{"compound": "TiB2 on top of 4H-SiC(000-1)", "method": "ML-r2SCAN", "interfacial energy σ [J/m²]": 1.50}